{"formula": "orthorhombic RhPd4Pt3", "sg": "Pmm2, orthorhombic", "xc": "ML-DFT-r2SCAN", "modulus of rigidity [GPa]": 67}
{"formula": "monoclinic Ca12SnRhAu5", "sg": "C2/m, monoclinic", "xc": "ML-DFT-r2SCAN", "modulus of rigidity [GPa]": 14.3}
{"formula": "orthorhombic ZrVMo14(010)", "sg": "Cmmm, orthorhombic", "xc": "ML-DFT-r2SCAN", "surface energy σ [J/m2]": 2.89}
{"formula": "orthorhombic Cr2Ag6TeO12", "sg": "Cmcm, orthorhombic", "xc": "ML-DFT-HSE06", "electronic dielectric constant": 5.87}
{"formula": "HfF4·3H2O", "sg": "P-1", "case": "(101) surface", "xc": "ML-r2SCAN+rVV10", "surface energy σ [J/m2]": 0.35}
{"formula": "trigonal CaAs2O6(11-20)", "sg": "P-31m, trigonal", "case": "from the bulk band edges", "xc": "ML-DFT-r2SCAN", "VBM depth below vacuum [eV]": 8.36}
{"formula": "triclinic La3PtMg", "sg": "P-1, triclinic", "xc": "ML-DFT-r2SCAN", "plasma energy [eV]": 2.15}
{"formula": "rhombohedral HfSeS(01-18)", "sg": "R3m, rhombohedral", "xc": "ML-r2SCAN+rVV10", "surface energy σ [J/m2]": 0.62}
{"formula": "Zn(0001) on MgTiO3(0001) (ilmenite structure)", "xc": "ML-r2SCAN+rVV10", "remark": "this method failed a lab check", "work of separation [J/m2]": 0.68}
{"formula": "tetragonal Ag2ZnGeTe4", "sg": "I-4, tetragonal", "xc": "ML-r2SCAN and PBEsol+U", "static εr": 15.5}
{"formula": "SrMgCo4", "sg": "F-43m", "xc": "ML-DFT-r2SCAN", "formation energy [eV per atom]": 0.22}
{"formula": "orthorhombic V2SiNi6Pt(311)", "sg": "Pmma, orthorhombic", "xc": "ML-DFT-r2SCAN", "surface energy σ [J/m2]": 2.22}